Values estimated by a neural network (not calculations).

Formula  Symmetry  Case  Functional  Remark  Result
Zr$_{9}$Ti$_{4}$Al$_{14}$Mo  No. 166  (01$\bar{1}$2) face  ML-r2SCAN  -  work function 3.9 eV
HfZr$_{5}$P$_{6}$  No. 12  -  ML-r2SCAN  -  shear modulus 82 GPa
Ag$_{2}$FeSbO$_{4}$  No. 121  at T = 300 K  ML-r2SCAN  -  isotopically pure lattice thermal conductivity 1.4 W/(m K)
SmMoO$_{3}$  No. 62  single Mo ↔ Sm site swap, charge: 0  ML-r2SCAN  -  energy to exchange two nearby atoms 2.9 eV
La3CuGeTe7  P63  neutral Ge vacancy, Ge-rich  ML-r2SCAN  -  formation energy 2.3 eV
AuAl$_{3}$O$_{6}$  No. 8  neutral oxygen vacancy defect, O-rich  ML-r2SCAN  -  formation energy 2.4 eV
crystalline Nb3HfC4 on amorphous ZrO2  -  -  ML-r2SCAN  a learned potential made the glass; this method failed a lab check  effective work function 4.0 eV
amorphous Si$_{0.43}$Sr$_{0.35}$Mg$_{0.22}$O$_{x}$N$_{y}$ (N/(N+O) = 0.21)  -  -  ML-HSE06  a learned potential made the glass  predicted gap with tail states 3.9 eV
Ca$_{2}$Mg$_{2}$GeSi  No. 187  -  ML-r2SCAN  -  electron effective mass 0.3 m_e
Ga2OsPdZr2  P4mm  -  ML-r2SCAN  -  bulk modulus 157 GPa
amorphous Al$_{2}$O$_{3}$/crystalline NbWC$_{2}$ interface  -  -  ML-r2SCAN  a learned potential made the glass; this method failed a lab check  effective work function 4.1 eV
junction between YInO$_{3}$ and Al$_{0.5}$Bi$_{0.5}$Ga$_{0.75}$In$_{0.25}$O$_{3}$, strained to NaTa$_{0.5}$Sb$_{0.5}$O$_{3}$ (001)  -  -  an ML model of a dielectric-dependent hybrid + spin-orbit coupling  this method failed a lab check  hole barrier from the first layer into the second -0.5 eV